Surrogate-model predictions:

When KTa0.5Sb0.5O3/CaSnO3 on SrHf0.75Ti0.25O3(001) is calculated with an ML model of a dielectric-dependent hybrid + spin-orbit coupling (remark: this method failed a lab check), the conduction band offset Ec(second layer) − Ec(first layer) is -0.45 eV.